Neural-network predictions for known or invented materials.

ML-r2SCAN predicts that NbVCoPd in P4mm has a Drude plasma energy ħΩ_p of 3.63 eV.
an ML model of the study of adsorption in HSE06+D4 (starting from r2SCAN's structures) predicts that the (110) surface of NaCaSb in F-43m has an adsorption energy E_ads of CO calculated using HSE06 with the D4 dispersion correction of -0.55 eV.
ML-r2SCAN predicts that the (0 0 1) surface of Hf2PdGe in P2_1/c has a workfunction of 4.04 eV.
ML-r2SCAN gives SrMg8Cr4 in I4/mmm a bulk modulus K of 45.1 GPa.
ML-r2SCAN+rVV10 gives amorphous Si53Al23B16Sr8 oxide (remark: a learned potential made the glass) an E-modulus of 63 GPa.
ML-r2SCAN+rVV10 predicts that tetragonal InGaSb2(100) [zincblende (110)] covered by cubic BaZrO3(110) (remark: this method failed a lab check) has an interfacial work of separation of 0.88 J/m².
ML-HSE06 predicts that chlorine at the sulfur position in Sc2SeS2 in Immm (remark: further charges may be stable) has an E(+/0) - E_VBM of 2.11 eV.
ML-r2SCANh gives Ba2SnO4 (barium orthostannate) in P4_2/nmc an ion-clamped dielectric constant of 3.82.